Surrogate-model predictions

formula; functional; remark; interface separation energy [J/m2]
Cmcm ZrTe5(010) on Fd-3m Ge(111); estimated r²SCAN+rVV10; this method failed a lab check: work of separation; 0.62